Task: estimate the ML-r²SCAN+U result for FeS2O6 in P-1 (remark: without LO-TO splitting).
Answer: maximum zone-center phonon frequency (no LO-TO splitting) 1220 cm⁻¹

Q: What does ML-HSEsol give for Na4LiSn8TeBr3Cl16 in P1 (remark: without LO-TO splitting)?
A: The maximum zone-center phonon frequency (no LO-TO splitting) is 317 cm⁻¹.

Q: What does ML-r²SCAN+U give for TiNbO4 in C2/c (remark: without LO-TO splitting)?
A: The maximum zone-center phonon frequency (no LO-TO splitting) is 788 cm⁻¹.

Q: What does ML-r2SCAN give for ordered CaGa2.5Al1.5 in Pm (remark: without LO-TO splitting)?
A: The maximum zone-center phonon frequency (no LO-TO splitting) is 305 cm⁻¹.

Task: estimate the ML-r2SCAN result for Cs4TiGeI12O36 in P21 (remark: without LO-TO splitting).
Answer: maximum zone-center phonon frequency (no LO-TO splitting) 866 cm⁻¹

Task: estimate the ML-r2SCAN result for ScAsO4 in I41/a (remark: without LO-TO splitting).
Answer: maximum zone-center phonon frequency (no LO-TO splitting) 831 cm⁻¹

Q: What does ML-r²SCANh give for CaBe3O4 in Pbcm (remark: without LO-TO splitting)?
A: The maximum zone-center phonon frequency (no LO-TO splitting) is 1063 cm⁻¹.

Q: What does ML-r2SCAN give for TlAg16Ga7B8O32 in P1 (remark: without LO-TO splitting)?
A: The maximum zone-center phonon frequency (no LO-TO splitting) is 1152 cm⁻¹.

Q: What does ML-r2SCAN give for Y3AsO6 in R-3 (remark: without LO-TO splitting)?
A: The maximum zone-center phonon frequency (no LO-TO splitting) is 637 cm⁻¹.

Q: What does ML-r²SCAN+rVV10 give for HfZnAs2 in I-42d (remark: without LO-TO splitting)?
A: The maximum zone-center phonon frequency (no LO-TO splitting) is 249 cm⁻¹.

Q: What does ML-r²SCANh give for CuAlW2O8 in P2/c (remark: without LO-TO splitting)?
A: The maximum zone-center phonon frequency (no LO-TO splitting) is 913 cm⁻¹.

Q: What does ML-r2SCAN give for V2O3F3 in R-3 (remark: without LO-TO splitting)?
A: The maximum zone-center phonon frequency (no LO-TO splitting) is 945 cm⁻¹.

Task: estimate the ML-r²SCAN+rVV10 result for Sr2MgAs2 in Ibam (remark: without LO-TO splitting).
Answer: maximum zone-center phonon frequency (no LO-TO splitting) 307 cm⁻¹

Task: estimate the ML-r2SCAN result for Ag7Zn16InB8O32 in I-42m (remark: without LO-TO splitting).
Answer: maximum zone-center phonon frequency (no LO-TO splitting) 1055 cm⁻¹

Q: What does ML-r2SCAN give for Cs4V2O7 in C2/m (remark: without LO-TO splitting)?
A: The maximum zone-center phonon frequency (no LO-TO splitting) is 924 cm⁻¹.

Q: What does ML-r²SCAN+rVV10 give for AgScSeS in I212121 (remark: without LO-TO splitting)?
A: The maximum zone-center phonon frequency (no LO-TO splitting) is 325 cm⁻¹.